Estimates for ideal, clean interfaces

According to ML-r2SCAN+rVV10, P2/c ZnWO4(010) covered by I41/amd Zr9S2(001) (remark: this method failed a lab check: work of separation) has a work of separation of 2.64 J/m².

At the ML-r2SCAN+rVV10 level, P6/mmm HfB2(0001) on C2/c V2Se9(110) (remark: this method failed a lab check: work of separation) shows a work of separation of 3.52 J/m².

According to ML-r2SCAN+rVV10, Fm-3m PrH2(110) covered by P63mc MoN(11-20) has a work of separation of 2.51 J/m².

At the ML-r2SCAN+rVV10 level, Pm-3m KZnF3(100) covered by P41212 Ti5Si4(001) (remark: this method failed a lab check: work of separation) shows a work of separation of 1.87 J/m².

According to ML-r2SCAN+rVV10, Pm-3m Sr3SnO(110) covered by P6/mmm ZrB2(10-11) has a work of separation of 1.1 J/m².

At the ML-r2SCAN+rVV10 level, Fm-3m Xe(110) on R-3m RbLuO2(0001) shows a work of separation of 0.16 J/m².

According to ML-r2SCAN+rVV10, I4/mmm Ca4Sb2O(001) covered by Cmcm InI(010) has a work of separation of 0.59 J/m².

At the ML-r2SCAN+rVV10 level, the Ag(001)/B-type pentoxide-type Nb2O5(110) interface (remark: this method failed a lab check: a work of adhesion's change between two substrates) shows a work of separation of 0.78 J/m².

At the ML-r2SCAN+rVV10 level, Imma Ca3GeO(110) covered by P63/mmc CuScO2(10-10) shows a work of separation of 1.36 J/m².

At the ML-r2SCAN+rVV10 level, P21/c MoO2(010) covered by Fm-3m ScSb(100) shows a work of separation of 1.11 J/m².

At the ML-r2SCAN+rVV10 level, P63/mmc V2GaC(10-10) covered by Pm-3m TiRu(110) shows a work of separation of 2.9 J/m².

According to ML-r2SCAN+rVV10, P63/mmc Zr2InN(0001) covered by Pm-3m RuAl(110) has a work of separation of 4.77 J/m².

According to ML-r2SCAN+rVV10, P21/m ZrTe3(10-1) covered by I4/mmm In(001) has a work of separation of 0.73 J/m².

At the ML-r2SCAN+rVV10 level, P-3m1 Pr2O3(0001) covered by P63/mmc Zr2InN(0001) (remark: this method failed a lab check: work of separation) shows a work of separation of 1.95 J/m².

According to ML-r2SCAN+rVV10, F-43m Li2AgSb(110) covered by I-42d AgAlTe2(101) has a work of separation of 0.64 J/m².

According to ML-r2SCAN+rVV10, Fd-3m YPt2(100) on Pbcn Rh2O3(100) (remark: this method failed a lab check: work of separation) has a work of separation of 3.18 J/m².